Estimates, from a fitted model

# ML-estimated static dielectric constant; ML-estimated Debye temperature θ_D [K]; ML-estimated atomic volume [Å³]; ML-estimated melting point [K]; ML-estimated thermal conductivity [W/(cm K)]
Mn2Gd2O7 = 18.4 526 11.33 2003 0.042
monoclinic HgNa2Se4O12 (P21/c, no. 14) = 8.7 252 14.59 695 0.011
CeTaTeO6 = 25.6 332 14.45 1759 0.020
tetragonal Be2Er2SiS7 (P-421m, no. 113) = 11.7 357 19.01 1530 0.019
Fe3RbSbF12 = 6.7 302 14.42 955 0.014
Hf0.9Y0.1O1.943 = 23.7 455 11.63 2477 0.032
SrGeSi3O9 = 7.4 591 12.49 1677 0.025
Nb4Sr4CdO15 = 47.6 424 13.34 1715 0.012
Li3MgTlGeN4 = 12.8 465 11.73 1249 0.043
Nb2Ca4O9 = 17.2 528 12.80 2262 0.034
Cd3Sr2K6I12Br4 = 7.7 126 38.8 732 0.0036
LiCuN = 12.5 449 10.65 1089 0.11
Ba2Nd0.1Ho0.9SbTi0.018O6.036 = 19.8 451 14.97 2429 0.030
BrCaI = 6.6 148 36.8 1024 0.014
SmCrSb2O8 = 14.3 464 12.15 1831 0.035
NbTiTbO6 = 28.3 481 12.17 2015 0.021